Neural-network predictions:

[ML-r2SCAN with HSE06 band edges] Ba2SrO6 (I4/mmm), O interstitial, growth conditions most conducive to defect formation (remark: further charges may be stable): defect formation energy at mid-gap = 0.76 eV
[ML-DFT-r2SCAN] cobalt copper germanide (Co2CuGe2) (Pmma), (111) slab: WF = 4.72 eV